ML estimates for real and hypothetical materials (not calculations)

Calculations on monolayer Bi2Te3 on Ag(100) with ML-r2SCAN+rVV10 with HSE06 band edges (remark: this method failed a lab check) yield an n-type SBH of -0.8 eV.
Calculations on monolayer MoTe2 on Pb(111) with ML-r2SCAN+rVV10 with HSE06 band edges (remark: this method failed a lab check) yield an n-type SBH of 0.4 eV.
With ML-r2SCAN+rVV10 with HSE06 band edges, we obtain for the Nb(110)–GeS monolayer interface (remark: this method failed a lab check) an n-type SBH of 1.1 eV.
With ML-r2SCAN+rVV10 with HSE06 band edges, we obtain for the Ru(0001)–ZrS₃ monolayer interface (remark: this method failed a lab check) an n-type SBH of 0.2 eV.